Calculated results with some random noise added

approximate HSE06 predicts that the oxygen vacancy next to niobium substituting for zirconium (V_{O}–Nb_{Zr}) in baddeleyite (zirconium oxide) has a complex binding energy for neutral defects (energy cost of separating the pair) of 0.87 eV.